The numbers that follow are not calculations or measurements: all are machine-learned estimates of what the specified method would give. Some random noise has been added.

For the Ti(0001)/VSi-ended A15-type V3Si(001) junction incorporating a sheet density of 1.8e14 aluminum atoms per cm² (remark: not checked against measurements), the interfacial work of separation at the estimated DFT (r2SCAN) level of theory is 4.0 J m⁻².
Our estimated hybrid DFT (HSE06) estimate of the association energy (neutral defects, energy released on pairing) for a Ti–P defect pair (Ti_i–P_O) in HfSiO4 (I41/amd) is 5.3 eV.
The estimated DFT (r2SCAN) result for the segregation energy (negative when the best interface site is more stable than a site inside the semiconductor) of an interface between LaGa2 and Ge(001) containing an interstitial ruthenium atom (remark: an idealized interface) is -2.5 eV.
Within the estimated hybrid DFT (HSE06) approximation, the E_bind (neutral pair from neutral constituents, positive means attraction) for the In_B-Nb_i complex in zinc-blende BAs takes the value about 0.17 eV.
In the estimated DFT (r2SCAN) description of interstitial zirconium at the Si(110) face beneath a layer of WB (remark: an idealized interface), the dopant segregation energy is about -3.5 eV.
The estimated hybrid DFT (HSE06) result for the vacancy-dopant cluster binding energy (amount by which the neutral cluster lies below all its isolated neutral parts) of a vacancy whose nearest neighbours include one S and three Se in diamond-cubic germanium (Fd-3m, #227) is about 8.47 eV.
Checked the estimated hybrid DFT (HSE06) E_bind for neutral pair from neutral constituents (isolated defects minus complex) for S in an interstitial position adjacent to vanadium in an interstitial position in corundum (aluminum oxide) and got 4.8 eV.
